ZnCo9Ti2 [I41/a]; ML-DFT (r2SCAN); imaginary part of the dielectric function at 633 nm: 28.9
IrPt5 [P4/mmm]; ML-DFT (r2SCAN); imaginary part of the dielectric function at 633 nm: 24.4
Ag2Y3Al9 [Pmm2]; ML-DFT (r2SCAN); imaginary part of the dielectric function at 633 nm: 29.4
BaSr5Zn8Ni2Au3 [R3m]; ML-DFT (r2SCAN); imaginary part of the dielectric function at 633 nm: 13.4
Zn2Pt2Zr [P21/m]; ML-DFT (r2SCAN); imaginary part of the dielectric function at 633 nm: 20.3
CoTa9Zr2PC3 [P4/mmm]; ML-DFT (r2SCAN); imaginary part of the dielectric function at 633 nm: 22.7
PtSrAs [P63/mmc]; ML-DFT (r2SCAN); imaginary part of the dielectric function at 633 nm: 8.0
Nb6Pd10Pt12W [P-4]; ML-DFT (r2SCAN); imaginary part of the dielectric function at 633 nm: 36.1
IrCo8Fe4Nb3 [P21/c]; ML-DFT (r2SCAN); imaginary part of the dielectric function at 633 nm: 30.8
Al2Ag4Mg [R-3m]; ML-DFT (r2SCAN); imaginary part of the dielectric function at 633 nm: 14.1
BiAu2InBa [I-4m2]; ML-DFT (r2SCAN); imaginary part of the dielectric function at 633 nm: 15.4
Al9Sr3Bi2 [R-3m]; ML-DFT (r2SCAN); imaginary part of the dielectric function at 633 nm: 25.9
Fe2Ti2In [Cmc21]; ML-DFT (r2SCAN); imaginary part of the dielectric function at 633 nm: 22.6
Mg3Zn7Ag10Pt2Au [C2/m]; ML-DFT (r2SCAN); imaginary part of the dielectric function at 633 nm: 8.6
ZrFeN [P4/nmm]; ML-DFT (r2SCAN); imaginary part of the dielectric function at 633 nm: 15.3
BaCo5Sb12Pd [R3]; ML-DFT (r2SCAN); imaginary part of the dielectric function at 633 nm: 31.7
Al2AuPd9 [P4/mmm]; ML-DFT (r2SCAN); imaginary part of the dielectric function at 633 nm: 19.4
TbTi3Be2Si3Pt17 [P3m1]; ML-DFT (r2SCAN); imaginary part of the dielectric function at 633 nm: 29.0
Pt6Sn8Ag2Sr3Ba [Amm2]; ML-r²SCAN+rVV10; imaginary part of the dielectric function at 633 nm: 13.9
Ga7Pt4 [Fd-3m]; ML-DFT (r2SCAN); imaginary part of the dielectric function at 633 nm: 14.0
Pt31ZrS32 [Imm2]; ML-DFT (r2SCAN); imaginary part of the dielectric function at 633 nm: 13.6
Mo9GaMn3La4 [P4/nbm]; ML-DFT (r2SCAN); imaginary part of the dielectric function at 633 nm: 28.2
ScNiMnGa [F-43m]; ML-DFT (r2SCAN); imaginary part of the dielectric function at 633 nm: 14.4
LiNi2Po4 [Fd-3m]; ML-DFT (r2SCAN); imaginary part of the dielectric function at 633 nm: 12.6
Hf3TiSi4RuRh3 [P-3m1]; ML-DFT (r2SCAN); imaginary part of the dielectric function at 633 nm: 20.8
U4N3 [I-42m]; ML-r²SCAN+rVV10; imaginary part of the dielectric function at 633 nm: 22.5
Ag9In3La3Ca5 [Amm2]; ML-DFT (r2SCAN); imaginary part of the dielectric function at 633 nm: 13.6
GaCuNbSi [P4/nmm]; ML-DFT (r2SCAN); imaginary part of the dielectric function at 633 nm: 18.8
Nb6SiNiSn3Te10 [P-3m1]; ML-r²SCAN+rVV10; imaginary part of the dielectric function at 633 nm: 16.7
Ti10Si3Sb3 [P-62m]; ML-DFT (r2SCAN); imaginary part of the dielectric function at 633 nm: 19.6
Zr2NiPtCu2Mg2 [P-4m2]; ML-DFT (r2SCAN); imaginary part of the dielectric function at 633 nm: 12.4
AlMgAs2 [I-42d]; ML-r²SCAN+rVV10; imaginary part of the dielectric function at 633 nm: 2.1